Surrogate-model predictions for materials that may not exist (not calculations):

Compound	Functional	φBn [eV]
gold(111) in contact with magnesium fluoride (100)	ML-r2SCAN+rVV10 with HSE06 band edges	3.25